Estimates for ideal, clean interfaces

P-6m2 WC(10-10) on Fm-3m AgBr(110); ML-r²SCAN+rVV10 (remark: this method failed a lab check: work of separation); work of interfacial separation: 1.02 J m-2
CuAl₂ (211) [I4/mcm] on a RbO (011) [Immm] substrate; ML-r²SCAN+rVV10 (remark: this method failed a lab check: work of separation); work of interfacial separation: 0.5 J m-2
ScPt₃ (111) [Pm3̄m] on a SiO₂ (101̄0) [P3₂21] substrate; ML-r²SCAN+rVV10 (remark: this method failed a lab check: work of separation); work of interfacial separation: 2.84 J m-2
HoN (100) [Fm3̄m] on a ZrO₂ (110) [P2₁/c] substrate; ML-r²SCAN+rVV10; work of interfacial separation: 1.39 J m-2
I4/m Ga2Te5(121) on P63mc BeO(10-10); ML-r²SCAN+rVV10; work of interfacial separation: 0.52 J m-2
Nb₃Te (111) [Pm3̄n] on a NdPt₂ (100) [Fd3̄m] substrate; ML-r²SCAN+rVV10; work of interfacial separation: 3.59 J m-2
PtIn₂ (110) [Fm3̄m] on a PbTe (100) [Fm3̄m] substrate; ML-r²SCAN+rVV10 (remark: this method failed a lab check: work of separation); work of interfacial separation: 0.83 J m-2
Cu (110) [Fm3̄m] on a Li₂S (111) [Fm3̄m] substrate; ML-r²SCAN+rVV10 (remark: this method failed a lab check: work of separation); work of interfacial separation: 1.15 J m-2
LaZn₅ (0001) [P6/mmm] on a Li₂AgSb (110) [F4̄3m] substrate; ML-r²SCAN+rVV10 (remark: this method failed a lab check: work of separation); work of interfacial separation: 1.64 J m-2
Pm-3m YbHg(111) on Fm-3m Li3Sb(110); ML-r²SCAN+rVV10 (remark: this method failed a lab check: work of separation); work of interfacial separation: 1.23 J m-2
AgYTe₂ (001) [P4̄2₁m] on a Ca₂Ta₂O₇ (110) [Fd3̄m] substrate; ML-r²SCAN+rVV10; work of interfacial separation: 0.58 J m-2
CsS (010) [Immm] on a MgSb₂O₆ (101) [P4₂/mnm] substrate; ML-r²SCAN+rVV10; work of interfacial separation: 0.72 J m-2